Surrogate-model predictions

{"formula": "R-3m PdCoO2(01-12) on P63/mmc Ru(0001)", "xc": "ML-r²SCAN+rVV10", "work per unit area to separate the interface into two free surfaces [J/m²]": 3.05}
{"formula": "W(110) on top of rutile-type SnO2(100)", "xc": "ML-r²SCAN+rVV10", "remark": "this method failed a lab check: a work of adhesion's change between two substrates", "reversible work per unit area to separate the interface into two free surfaces [J/m²]": 3.36}
{"formula": "I4/mmm WSi2(101) on Pm-3m Ti3InN(110)", "xc": "ML-r²SCAN+rVV10", "work per unit area to separate the interface into two free surfaces [J/m²]": 4.8}
{"formula": "rhombohedral CdCN2(01-12) covered by kesterite-type Cu2ZnSnS4(100)", "xc": "ML-r²SCAN+rVV10", "work per unit area to separate the interface into two free surfaces [J/m²]": 0.34}
{"formula": "F-43m TiNiSn(110) on F-43m ZnSe(110)", "xc": "ML-r²SCAN+rVV10", "work per unit area to separate the interface into two free surfaces [J/m²]": 1.98}
{"formula": "CrSi2-type NbGe2(10-10) covered by hexagonal Zr5Si3(10-10)", "xc": "ML-r²SCAN+rVV10", "work per unit area to separate the interface into two free surfaces [J/m²]": 3.6}
{"formula": "rhombohedral NaHoS2(0001) covered by CsCl-type HoRh(111)", "xc": "ML-r²SCAN+rVV10", "remark": "this method failed a lab check: work of separation", "work per unit area to separate the interface into two free surfaces [J/m²]": 1.35}
{"formula": "rhombohedral AgScO2(01-12) covered by rhombohedral MgAl2Se4(0001)", "xc": "ML-r²SCAN+rVV10", "work per unit area to separate the interface into two free surfaces [J/m²]": 0.37}
{"formula": "Pm-3m ScAl3(110) on P4/mmm CuAu(001)", "xc": "ML-r²SCAN+rVV10", "work per unit area to separate the interface into two free surfaces [J/m²]": 3.62}
{"formula": "Ca(001) on top of N-ended TaN(11−21) (ε-TaN type)", "xc": "ML-r²SCAN+rVV10", "remark": "this method has passed no lab check, and failed one on pairs that react", "reversible work per unit area to separate the interface into two free surfaces [J/m²]": 2.41}
{"formula": "cubic SrF2(111) covered by InSe(0001) (P-6m2)", "xc": "ML-r²SCAN+rVV10", "work per unit area to separate the interface into two free surfaces [J/m²]": 0.3}
{"formula": "hexagonal Ti2AlC(0001) covered by cubic TiRu(110)", "xc": "ML-r²SCAN+rVV10", "work per unit area to separate the interface into two free surfaces [J/m²]": 4.69}
{"formula": "P4/mmm TiAl(110) on Fm-3m Rh(100)", "xc": "ML-r²SCAN+rVV10", "work per unit area to separate the interface into two free surfaces [J/m²]": 5.27}
{"formula": "Fm-3m Pt(111) on Pm-3m HfRu(100)", "xc": "ML-r²SCAN+rVV10", "work per unit area to separate the interface into two free surfaces [J/m²]": 6.25}
{"formula": "cubic Ar(100) covered by orthorhombic AlGaN2(100) [wurtzite (11-20)]", "xc": "ML-r²SCAN+rVV10", "work per unit area to separate the interface into two free surfaces [J/m²]": 0.15}
{"formula": "orthorhombic ScGe(010) covered by hexagonal C(0001)", "xc": "ML-r²SCAN+rVV10", "work per unit area to separate the interface into two free surfaces [J/m²]": 0.53}
{"formula": "tetragonal Pr2O2Te(103) covered by cubic YbHg(110)", "xc": "ML-r²SCAN+rVV10", "remark": "this method failed a lab check: work of separation", "work per unit area to separate the interface into two free surfaces [J/m²]": 1.17}
{"formula": "cubic NbC(100) covered by cubic PtAl(110)", "xc": "ML-r²SCAN+rVV10", "work per unit area to separate the interface into two free surfaces [J/m²]": 2.08}
{"formula": "rhombohedral Sb(0001) covered by NaCl-type InTe(111)", "xc": "ML-r²SCAN+rVV10", "work per unit area to separate the interface into two free surfaces [J/m²]": 0.74}
{"formula": "Cu(111) on top of aluminium diboride-type ScB2(10−11)", "xc": "ML-r²SCAN+rVV10", "remark": "this method has passed no lab check, and failed one on pairs that react", "reversible work per unit area to separate the interface into two free surfaces [J/m²]": 3.08}
{"formula": "anti-Ruddlesden-Popper Na4OI2(001) covered by tetragonal TaRu(110)", "xc": "ML-r²SCAN+rVV10", "remark": "this method failed a lab check: work of separation", "work per unit area to separate the interface into two free surfaces [J/m²]": 0.46}
{"formula": "orthorhombic NbB(111) covered by hexagonal YSi2(10-11)", "xc": "ML-r²SCAN+rVV10", "work per unit area to separate the interface into two free surfaces [J/m²]": 3.06}
{"formula": "fluorite-type PtIn2(110) covered by hexagonal NbSe2(0001)", "xc": "ML-r²SCAN+rVV10", "work per unit area to separate the interface into two free surfaces [J/m²]": 1.03}
{"formula": "cubic Mo3Si(110) covered by rhombohedral NiS(02-21)", "xc": "ML-r²SCAN+rVV10", "work per unit area to separate the interface into two free surfaces [J/m²]": 3.64}